Estimates, from a fitted model

compound | ML-estimated band gap [eV]
Au5S5Cl: 1.52
CClN2Se2: 2.73
Na0.2Ag0.8Br: 2.69
Cu3NbS3.47Se0.53: 2.46
Zn0.94Cu0.06O: 3.07
Na2P4S4O19: 6.79
Mg1.07B0.194Ga1.746O4: 5.28
Pr0.06La0.94MoN3: 1.18